Task: estimate the ML-r2SCAN+rVV10 shifted to the HSE06 gap result for Na2Te [P63/mmc].
Answer: refractive index at long wavelengths 2.2

Task: estimate the ML-r2SCAN+rVV10 shifted to the HSE06 gap result for RbBaMgNbTe$_5$ [P3, #143].
Answer: refractive index at long wavelengths 3.1

Task: estimate the ML-r2SCAN shifted to the HSE06 gap result for Cs$_2$TlCa$_2$F$_7$ [I-4c2, #120].
Answer: refractive index at long wavelengths 1.57

Task: estimate the ML-r2SCAN+U shifted to the HSE06 gap result for BaYb$_2$NiO$_5$ [Immm, #71].
Answer: refractive index at long wavelengths 2.0

Q: What does ML-r2SCAN shifted to the HSE06 gap give for Sr$_4$Pd$_2$PtO$_{10}$ [P2$_1$/c, #14]?
A: The refractive index at long wavelengths is 2.5.

Q: What does ML-r2SCAN+rVV10 shifted to the HSE06 gap give for FeTeF [Pnnm, #58]?
A: The refractive index at long wavelengths is 3.2.

Q: What does ML-r2SCAN shifted to the HSE06 gap give for Cs$_2$RbIrTe$_4$ [I-4m2, #119]?
A: The refractive index at long wavelengths is 2.9.

Q: What does ML-r2SCAN+U shifted to the HSE06 gap give for Zn$_2$GaSbO$_6$ [R3, #146]?
A: The refractive index at long wavelengths is 2.0.

Q: What does ML-r2SCAN+U shifted to the HSE06 gap give for AlSn$_2$V$_3$(PO$_4$)$_6$ [P1, #1]?
A: The refractive index at long wavelengths is 1.8.

Task: estimate the ML-r2SCAN shifted to the HSE06 gap result for KGaMo$_2$O$_8$ [C2/c, #15].
Answer: refractive index at long wavelengths 1.9

Q: What does ML-r2SCAN+rVV10 shifted to the HSE06 gap give for C$_6$H$_{18}$F$_2$P$_2$O$_2$ [P-1, #2]?
A: The refractive index at long wavelengths is 1.54.

Q: What does ML-r2SCAN+U shifted to the HSE06 gap give for Zn2MnMoO6 [P1]?
A: The refractive index at long wavelengths is 2.6.

Task: estimate the ML-r2SCAN+U shifted to the HSE06 gap result for Fe$_2$Ti$_3$O$_8$ [C2/m, #12].
Answer: refractive index at long wavelengths 2.3

Task: estimate the ML-r2SCAN+rVV10 shifted to the HSE06 gap result for C$_{22}$H$_{40}$N$_6$ScO$_2$ [P-1, #2].
Answer: refractive index at long wavelengths 1.7

Task: estimate the ML-r2SCAN+rVV10 shifted to the HSE06 gap result for Rb$_2$ZrS$_3$ [Cmcm, #63].
Answer: refractive index at long wavelengths 2.1

Q: What does ML-r2SCAN+rVV10 shifted to the HSE06 gap give for Rb$_2$ZnAgS$_2$ [C2/m, #12]?
A: The refractive index at long wavelengths is 2.1.